Crystal; Functional; Remark; Electron barrier [eV]
1L-Bi2Te3/RuO2(110); ML-r²SCAN+rVV10 with HSE06 band edges; this method failed a lab check; -0.1